# Machine-learning estimates

Calculations on the (01-12) surface plane of indium thorium nitride (InTh3N5) (#155) (from the bulk band edges) with ML-hybrid DFT (HSE06) yield an E_vac − E_VBM of 3.8 eV.
With ML-DFT (r2SCAN), we obtain for the (001) surface plane of cesium sodium phosphide (CsNa2P) (#59) an E_vac − E_VBM of 1.6 eV.